# Output of a DFT surrogate for real and hypothetical materials

According to ML-HSE06, on the structure from r2SCAN+U, of the electrons alone, at long wavelengths, orthorhombic CrO(PO4) [Pnma, #62] has a refractive index (RI) of 1.84. According to ML-hybrid DFT (HSE06), Ba3Sc2Ge4O12 [Pmna] has a refractive index (RI) of 1.93. According to ML-r2SCAN, of the electrons alone, at long wavelengths, tetragonal RbCa7W7ReO32 [P-4, #81] has a refractive index (RI) of 1.89. At the ML-DFT (r2SCAN) level, monoclinic AlTa(PO4)2(SO4) [Cc, #9] shows a refractive index (RI) of 1.68. According to ML-hybrid DFT (HSE06), triclinic Ba4Ra2Ir2Pt2O19 [P-1, #2] has a refractive index (RI) of 2.29. At the ML-DFT (r2SCAN) level, monoclinic Ca2O2I [C2/c, #15] shows a refractive index (RI) of 1.99. At the ML-DFT (r2SCAN) level, triclinic CsSrLa2ZnO5 [P-1, #2] shows a refractive index (RI) of 2.15. According to ML-hybrid DFT (HSE06), triclinic Ca2AgZnF8 [P-1, #2] has a refractive index (RI) of 1.550. According to ML-r2SCAN+U and HSE06, orthorhombic Ca4NiO5 [Pmma, #51] has a refractive index (RI) of 1.91. At the ML-hybrid DFT (HSE06) level, monoclinic Ba2MoF8 [C2/m, #12] shows a refractive index (RI) of 1.494. At the ML-hybrid DFT (HSE06) level, CuZnW2O8 [P1] shows a refractive index (RI) of 2.13. At the ML-DFT (r2SCAN) level, orthorhombic SrH2 [Pnma, #62] shows a refractive index (RI) of 1.95. At the ML-DFT (r2SCAN) level, cubic perovskite RbCaF3 shows a refractive index (RI) of 1.432. At the ML-hybrid DFT (HSE06) level, β-K2SO4-type Cs2ZnCl4 shows a refractive index (RI) of 1.623. According to ML-hybrid DFT (HSE06), MnCS2Br [C2/m] has a refractive index (RI) of 2.15. According to ML-r2SCAN+U and HSE06, orthorhombic CsCuOF3 [Pbam, #55] has a refractive index (RI) of 1.605. According to ML-r2SCAN+U and HSE06, monoclinic YMoO4 [C2/m, #12] has a refractive index (RI) of 2.14. According to ML-PBEsol+U, tetragonal CrSnRuO6 [P42nm, #102] has a refractive index (RI) of 3.29. At the ML-DFT (r2SCAN) level, RbNa2Ga2(BO3)3 [P2/c] shows a refractive index (RI) of 1.594. At the ML-hybrid DFT (HSE06) level, tetragonal InPSe2S2 [P-42c, #112] shows a refractive index (RI) of 2.29. At the ML-hybrid DFT (HSE06) level, rhombohedral Zn2CSeS2O2 [R3m, #160] shows a refractive index (RI) of 2.03. At the ML-r2SCANh, of the electrons alone, at long wavelengths level, triclinic Sr2Mg3O5 [P-1, #2] shows a refractive index (RI) of 1.76. According to ML-DFT (r2SCAN), tetragonal Ba3Ce2O7 [I4/mmm, #139] has a refractive index (RI) of 2.11. According to ML-r2SCAN0, of the electrons alone, at long wavelengths, cubic HgTiO3 [Pm-3m, #221] has a refractive index (RI) of 2.56. At the ML-r2SCAN and r2SCAN+rVV10 level, monoclinic Cs2CdBr4 [P21/c, #14] shows a refractive index (RI) of 1.70. According to ML-PBE0, of the electrons alone, at long wavelengths, KGeSnF7 [Pmna] has a refractive index (RI) of 1.513. According to ML-hybrid DFT (HSE06), triclinic Mg2H5PtC10N5 [P1, #1] has a refractive index (RI) of 1.69. According to ML-hybrid DFT (HSE06), rhombohedral CsYS2 [R-3m, #166] has a refractive index (RI) of 2.11. At the ML-r2SCAN+U and HSE06 level, triclinic Co3O2F4 [P-1, #2] shows a refractive index (RI) of 2.09. At the ML-hybrid DFT (HSE06) level, Cu2VO3(PO4) [C2/m] shows a refractive index (RI) of 1.93. At the ML-hybrid DFT (HSE06) level, trigonal HgAgGaF6 [P-31c, #163] shows a refractive index (RI) of 1.563. At the ML-r2SCAN and HSE06 level, Li3GeO4(OH)2 [Pmmm] shows a refractive index (RI) of 1.608.